Estimates, from a fitted model

For each compound: ML-estimated bulk modulus B [GPa]; ML-estimated mean atomic volume [Å³]; ML-estimated Debye temperature [K]; ML-estimated formation enthalpy [eV/at.]; ML-estimated melting point [K]
MnMo3S5O22: 32 13.98 330 -1.7 796
MgH₂WO₅: 56 11.20 370 -2.0 981
orthorhombic SeS₂ (No. 26): 10 26.1 160 0.01 388
Ba2Zn2SeTeO2: 54 23.7 220 -1.9 1527
RbSb₂AgF₈: 24 17.02 190 -2.3 633
Mn₂BC: 220 8.55 730 -0.30 1917
CrN₂ (chromium nitride): 330 7.92 1000 -0.38 1895
intermetallic EuAl₀.₉Ga₃.₁: 58 20.7 280 -0.48 1076
CsSbS2O9: 23 15.49 270 -1.7 929
Ho₄Ge₂S₃O₇: 120 14.87 380 -2.9 1806
NaCaCu₂F₇ (sodium calcium copper fluoride): 56 12.44 390 -2.7 1131
LiSr₄(AlN₂)₃: 100 14.49 470 -1.2 1739
SrFe2Al9 (P6/mmm): 80 17.43 450 -0.27 1395
Zn₀.₈₃Co₀.₁₇Se (zinc cobalt selenide): 62 22.5 260 -0.76 1493
YbYO₃ (ytterbium yttrium oxide): 150 13.86 440 -3.9 2654
CdSb2Se4: 32 26.9 160 -0.36 853
orthorhombic Gd₂SiS₄Se (No. 57): 67 21.8 280 -1.8 1586
TmPS₄: 44 22.5 260 -1.2 1261
cubic GdPd₃B₀.₂₂P₀.₂₂ (No. 221): 150 16.37 250 -0.8 1612
CsGaGe₂O₆: 62 15.63 360 -2.1 1451
intermetallic MnNb₂: 200 15.96 370 -0.06 1955
GaVO₄ (gallium vanadium oxide): 110 11.91 510 -2.3 1305
HfSiTe₄: 28 29.5 180 -0.59 1253
Y₃InP₂₄Au₁₀: 90 19.07 300 -0.35 1232
SrFe₄Ge₁₂ (strontium iron germanide): 100 16.52 370 -0.15 1096
Mn₂.₄₃Fe₀.₄₄₆₅Ba₀.₀₂₃₅Ca₀.₁₂Al₁.₉₈Si₃O₁₂: 180 9.87 720 -2.9 1702
trigonal Sn₀.₉Pb₂.₁N₄ (tin lead nitride) (No. 159): 74 16.24 250 0.39 933
Ni(PS₂)₂: 27 19.62 250 -0.35 834
ordered Mg₀.₅Zn₀.₅Te: 43 30.5 210 -0.8 1323
GdPd2B2Ir (I4/mmm): 190 13.61 320 -0.64 1735
Rb₇La₂Co₃Br₁₉ (rubidium lanthanum cobalt bromide): 17 32.8 150 -1.7 857
cubic Gd₂Te₂O₇ (No. 227): 100 14.68 330 -2.5 1574